Values estimated by a neural network for real and hypothetical materials

formula, method, remark, gravimetric density [g/cm3]
amorphous Ge43Te10Se47 (at.%), ML-r2SCAN+rVV10, a learned potential made the glass, 4.74